Approximate values from a learned model for real and hypothetical materials (not simulated directly):

amorphous Co44H56 (density 3.156 g/cm³) by ML-r2SCAN+rVV10 (remark: a learned potential made the glass) -> Young's modulus E 415 GPa
Pd5In3 on SiGe(110) by ML-r2SCAN with HSE06 band edges (remark: this method failed a lab check) -> electron Schottky barrier 0.7 eV